According to ML-r2SCAN+rVV10, a GaFe6As(101) slab [Pmma] has a vacuum work function of 4.47 eV.